Surrogate-model predictions

Cd(0001) on CaF2(110) (fluorite structure) by estimated r2SCAN+rVV10 (remark: this method failed a lab check: a work of adhesion's change between two substrates) -> interface separation energy 0.39 J/m2
C2/m Ni3Sn4(001) on P63/mmc Li3P(0001) by estimated r2SCAN+rVV10 (remark: this method failed a lab check: work of separation) -> work of separation per unit area 0.87 J/m2
P21212 Pd7Se4(110) on I-42d CdSiAs2(110) by estimated r2SCAN+rVV10 (remark: this method failed a lab check: work of separation) -> work of separation per unit area 1.61 J/m2
Fm-3m Pb(111) on Pnnm Ti2Se(110) by estimated r2SCAN+rVV10 -> work of separation per unit area 2.02 J/m2
tetragonal SrMoO4(001) on top of orthorhombic Bi2S3(100) by estimated r2SCAN+rVV10 -> work of separation per unit area 0.33 J/m2
hexagonal Re(10-10) on top of orthorhombic Bi2SiO5(110) by estimated r2SCAN+rVV10 (remark: this method failed a lab check: work of separation) -> work of separation per unit area 1.97 J/m2
Fm-3m Ca(111) on P-3m1 TiSe2(0001) by estimated r2SCAN+rVV10 -> work of separation per unit area 2.01 J/m2
cubic TmMg(100) on top of hexagonal BaAg5(11-21) by estimated r2SCAN+rVV10 -> work of separation per unit area 2.18 J/m2
hexagonal NbAu2(11-20) on top of hexagonal LaSeF(10-10) by estimated r2SCAN+rVV10 (remark: this method failed a lab check: work of separation) -> work of separation per unit area 0.98 J/m2
tetragonal Nb5Te4(100) on top of tetragonal CdZnTe2(112) [zincblende (110)] by estimated r2SCAN+rVV10 (remark: this method failed a lab check: work of separation) -> work of separation per unit area 0.18 J/m2
rhombohedral PtCoO2(01-12) on top of rhombohedral B6P(10-11) by estimated r2SCAN+rVV10 (remark: this method failed a lab check: work of separation) -> work of separation per unit area 2.9 J/m2
cubic LuIr2(100) on top of cubic GeTe(100) by estimated r2SCAN+rVV10 (remark: this method failed a lab check: work of separation) -> work of separation per unit area 2.66 J/m2
Fm-3m BaF2(110) on R-3m KPrS2(10-14) by estimated r2SCAN+rVV10 -> work of separation per unit area 0.63 J/m2
cubic Nb(110) on top of hexagonal Zr3Al3C5(0001) by estimated r2SCAN+rVV10 -> work of separation per unit area 2.99 J/m2
cubic YPt2(111) on top of orthorhombic NiB(010) by estimated r2SCAN+rVV10 -> work of separation per unit area 3.34 J/m2
cubic ZrC(100) on top of cubic LiBr(100) by estimated r2SCAN+rVV10 (remark: this method failed a lab check: work of separation) -> work of separation per unit area 0.41 J/m2